ScMnV$_2$AuO$_8$ in Cc by ML-r2SCAN meta-GGA => electronic permittivity by r2SCAN 5.44
CsRb10Sn4P9 in P-1 by ML-r2SCAN+rVV10 => mean electron effective mass 0.35 electron masses